Estimates, from a fitted model

ML-estimated Debye temperature [kelvins]:
CuScOSe: 300
Ru6W6C (Fd-3m): 382
LuTlGa4: 212
AuNi$_2$Fe: 290
CaGeAs: 292
FeKAs: 242
Nb0.8Co0.8Ni0.2Sb: 348
VMgCsO$_4$: 317
CeSb3Co: 255
NiBi$_2$Sr: 184
Mn$_{1.95}$Fe$_{0.2}$Ir$_5$B$_2$: 303
VGeNi2: 266
Fe$_3$Si$_{0.56}$P$_{0.44}$: 453
Pt$_2$SrAl$_2$: 238
Se$_{0.73}$Te$_{0.27}$ (P3$_1$21): 160
Zn$_4$SrSi$_2$Sb$_6$: 230